Estimates for ideal, clean interfaces

When a film of hexagonal K₃As(0001) on trigonal HfSe₂(0001) is calculated with surrogate r2SCAN+rVV10, the work of separation (WoS) is 0.52 J/m².
We ran surrogate r2SCAN+rVV10 on a film of tetragonal Ba₂Nb₅O₉(001) on tetragonal PaAs₂(001) and found that its work of separation (WoS) is 1.48 J/m².
When Pm-3m ScAl3(111) on Cmcm YGe(010) is calculated with surrogate r2SCAN+rVV10, the work of separation (WoS) is 2.17 J/m².
When R-3m LiRhO2(0001) on I4/mmm RbAgO(110) is calculated with surrogate r2SCAN+rVV10, the work of separation (WoS) is 1.09 J/m².
We ran surrogate r2SCAN+rVV10 on a film of hexagonal FeSn(202̄1) on hexagonal ZnO(101̄0) (remark: this method failed a lab check: work of separation) and found that its work of separation (WoS) is 1.1 J/m².
We ran surrogate r2SCAN+rVV10 on a film of cubic LiI(100) on orthorhombic SrSnO₃(010) and found that its work of separation (WoS) is 1.27 J/m².
When P4/mmm CoPt(101) on R-3m RbSmS2(0001) is calculated with surrogate r2SCAN+rVV10 (remark: this method failed a lab check: work of separation), the work of separation (WoS) is 0.41 J/m².
When a film of cubic Ir(110) on hexagonal YSi₂(101̄1) is calculated with surrogate r2SCAN+rVV10, the work of separation (WoS) is 4.83 J/m².
When a film of SiO₂(101) (P4₁2₁2) on rhombohedral CdCl₂(0001) is calculated with surrogate r2SCAN+rVV10, the work of separation (WoS) is 1.24 J/m².
We ran surrogate r2SCAN+rVV10 on a film of cubic ZrMo₂(110) on orthorhombic NiB(111) and found that its work of separation (WoS) is 4.42 J/m².
We ran surrogate r2SCAN+rVV10 on a film of tetragonal NbAs(001) on cubic RuS₂(100) (remark: this method failed a lab check: work of separation) and found that its work of separation (WoS) is 3.03 J/m².
When a film of hexagonal NiAs(101̄1) on orthorhombic GeSe(100) is calculated with surrogate r2SCAN+rVV10 (remark: this method failed a lab check: work of separation), the work of separation (WoS) is 1.12 J/m².
When Pmmn Cu3Sn(001) on Immm Sr2PdO3(001) is calculated with surrogate r2SCAN+rVV10 (remark: this method failed a lab check: work of separation), the work of separation (WoS) is 0.7 J/m².
We ran surrogate r2SCAN+rVV10 on a film of rhombohedral Ti₂O₃(0001) on cubic NdMg₂(111) and found that its work of separation (WoS) is 2.17 J/m².
When a film of cubic InTe(100) on rhombohedral PtCoO₂(112̄0) is calculated with surrogate r2SCAN+rVV10, the work of separation (WoS) is 1.63 J/m².
When a film of hexagonal VP(101̄0) on hexagonal Ti₃SiC₂(101̄2) is calculated with surrogate r2SCAN+rVV10, the work of separation (WoS) is 2.97 J/m².